# Neural-network predictions for real and hypothetical materials

Compound  Symmetry  Case  Theory  Remark  Result
SrHf2MnTe2S4  P-4  Dy on Mn's site  ML-r2SCAN with HSE06 band edges  further charges may be stable; 4f levels left out  (+1/0) CTL above the VBM 1.60 eV
glassy Hf0.7Zn0.2Si0.1O1.8  -  -  ML-r2SCAN+rVV10  a learned potential made the glass  density 8.24 g/cc
YGa0.25Lu0.75O3/KTa0.75Sb0.25O3 on PbSn0.5Ti0.5O3(001)  -  -  an ML model of a dielectric-dependent hybrid+SOC  this method failed a lab check  conduction band step from YGa0.25Lu0.75O3 to KTa0.75Sb0.25O3 -2.49 eV
Rb2CdCr4O14·2H2O  P-1  -  ML-r²SCAN  -  εs 6.21
cubic PbPo(110) with a hexagonal Nb2AlC(0001) overlayer  -  -  ML-r2SCAN+rVV10 with HSE06 band edges  this method failed a lab check  φBn -0.25 eV
GeTe4As4O24  Pmmm  -  ML-HSE  -  estimated energy band gap 2.13 eV
BaMn4Se8  R-3m  -  ML-r2SCAN+rVV10  -  plasma frequency 1.76 eV
ZrPtAl4  P3m1  -  ML-r²SCAN  -  intrinsic resistivity at 300 K 30.0 μΩ-cm
Sc3HfN3  I-43m  -  ML-r²SCAN  -  shear modulus μ 119 GPa
trigonal Mg3Sb2(0001) with a cubic ScRh3(110) overlayer  -  -  ML-r2SCAN+rVV10 with HSE06 band edges  this method failed a lab check  φBn 0.12 eV
NbSn2 on SiGe(001)  -  -  ML-r2SCAN with HSE06 band edges  this method failed a lab check  φBn 0.70 eV
crystalline Ni3NbN4 deposited on a-Al2O3  -  -  ML-r²SCAN  a learned potential made the glass  work of separation W_sep without relaxation 1.43 J/m²
Li4Ti2Al3Ni3O16  P-1  -  ML-r2SCAN+U  -  estimated energy band gap 0.85 eV
Fe(110) deposited on ZrSi(210)  -  -  ML-r2SCAN+rVV10  this method failed a lab check  interfacial cleavage energy 3.61 J/m²
Hf3O8  C2  -  ML-HSE  -  estimated energy band gap 5.04 eV
CsLiCuPO4  P21212  -  ML-HSE  -  estimated energy band gap 4.21 eV
LaIr5 on AlN(10-10)  -  -  ML-r²SCAN  -  interfacial energy σ 1.32 J/m²
PbZr0.25Ti0.75O3/Ba0.5Pb0.5TiO3 on SrHfO3(001)  -  -  an ML model of a dielectric-dependent hybrid+SOC  this method failed a lab check  valence band step from Ba0.5Pb0.5TiO3 to PbZr0.25Ti0.75O3 0.19 eV
CaFeSb  P4mm  -  ML-r²SCAN  -  estimated energy band gap 0.00 eV
InxGa1−xAs (x = 0.75)/Ge1−xSnx (x = 0.03125) heterojunction, (001) orientation, at the in-plane lattice constant of InP  -  -  ML-HSE06+SOC  this method failed a lab check  valence band step from Ge0.96875Sn0.03125 to In0.75Ga0.25As -0.55 eV
1L antimonene in contact with Co(10-10)  -  -  ML-r2SCAN+rVV10 with HSE06 band edges  this method failed a lab check  φBn 0.90 eV
TiRu3O6  P1  -  ML-r2SCAN+U  -  mh* 3.9 m_0
Li(110) deposited on Ta3N5(110)  -  -  ML-r2SCAN+rVV10 with HSE06 band edges  -  φBn 0.12 eV
tetragonal BaHBr(001) on cubic AlP(110)  -  -  ML-r2SCAN+rVV10 with HSE06 band edges  -  valence band step from AlP to BaHBr -0.50 eV
Fd-3m PrMg2(110) on Pna21 ZnSiN2(100)  -  -  ML-r2SCAN+rVV10 with HSE06 band edges  this method failed a lab check; 4f levels left out  φBn 2.25 eV
Cs2Ce2PuS6  C2/m  -  ML-r²SCAN  -  intrinsic resistivity at 300 K 148 μΩ-cm
RhTiAsO6  P1  -  ML-HSE  -  estimated energy band gap 2.33 eV
Fm-3m Co2MnSn(100) on P63/mmc K3Sb(0001)  -  -  ML-r2SCAN+rVV10  this method failed a lab check  work of separation (WoS) 0.79 J/m²
Ba2NiWO6 (barium nickel tungstate)  P21/c  (010) surface  ML-r2SCAN+U  -  valence band maximum below the vacuum level 5.87 eV
PtLu2S4O16  P-1  (100) surface, from the bulk band edges  ML-HSE  -  valence band maximum below the vacuum level 8.24 eV
ordered Li3Te0.5Se0.5S  P-6m2  native Li interstitial  ML-HSE  further charges may be stable  (0/-1) CTL above the VBM 1.89 eV
VH2 contact to diamond(001)  -  -  ML-r2SCAN with HSE06 band edges  this method failed a lab check  φBn 4.00 eV